Within ML-DFT-r2SCAN, LaSn₆In₆ (Immm, no. 71) is found to have a predicted band gap of 0.00 eV.